# Output of a DFT surrogate (not simulated directly)

[ML-r²SCAN] barium tetraborate (BaB4O7) [Pmn2_1, orthorhombic]: highest longitudinal piezoelectric constant e = 0.58 C/m²
[ML-r2SCAN+rVV10 and r2SCAN] Ga1 Ge4 K1 Se10 [I-4, tetragonal]: highest longitudinal piezoelectric constant e = 0.14 C/m²
[ML-r²SCAN] Ba1 O8 Pb2 Sr3 [P31m, trigonal]: highest longitudinal piezoelectric constant e = 0.40 C/m²
[ML-r²SCAN] Bi2 Ca1 Ga2 S7 [R32, rhombohedral]: highest longitudinal piezoelectric constant e = 0.22 C/m²
[ML-r2SCAN+rVV10 and r2SCAN] Au1 Cu3 Se4 Sr1 [P6_3, hexagonal]: highest longitudinal piezoelectric constant e = 0.30 C/m²
[ML-r²SCAN] In2 P3 Rb1 Zn1 [Ama2, orthorhombic]: highest longitudinal piezoelectric constant e = 0.17 C/m²
[ML-r²SCAN] Li2AgSb [F-43m]: highest longitudinal piezoelectric constant e = 0.06 C/m²
[ML-r2SCAN and PBEsol+U] Cr1 Ge1 O6 Zn1 [P4_2nm, tetragonal]: highest longitudinal piezoelectric constant e = 0.91 C/m²
[ML-r²SCAN] CdAlGeO4(OH) [P212121]: highest longitudinal piezoelectric constant e = 0.12 C/m²
[ML-r2SCAN and HSE06] Cs1 Lu2 O4 [I-42d, tetragonal]: highest longitudinal piezoelectric constant e = 0.14 C/m²
[ML-r2SCAN+rVV10 and r2SCAN] P2 Rb3 Se8 Sm1 [P2_1, monoclinic]: highest longitudinal piezoelectric constant e = 0.14 C/m²
[ML-r²SCAN] F5 Sn2 Tl1 [P3, trigonal]: highest longitudinal piezoelectric constant e = 1.37 C/m²
[ML-r²SCAN] Cu3 Ge5 P6 [I-43m, cubic]: highest longitudinal piezoelectric constant e = 0.13 C/m²
[ML-r²SCAN] Co1 Cu1 Se2 [I-42d, tetragonal]: highest longitudinal piezoelectric constant e = 0.10 C/m²
[ML-r2SCAN+rVV10 and r2SCAN] Ho2 Mg1 Te4 [I-42d, tetragonal]: highest longitudinal piezoelectric constant e = 0.31 C/m²
[ML-r2SCAN+U and HSE06] As1 O6 V1 W1 [P4_2nm, tetragonal]: highest longitudinal piezoelectric constant e = 0.82 C/m²